Q: What does ML-r2SCAN+rVV10 with HSE06 band edges give for BaGeO3 (001) on top of Bi2O2Se (112)?
A: The valence offset (film less substrate) is -2.44 eV.

Task: estimate the ML-BEEF-vdW, on RPBE's structures result for the (213) surface of MnAu2 [I4/mmm].
Answer: adsorption energy of H by BEEF-vdW 0.15 eV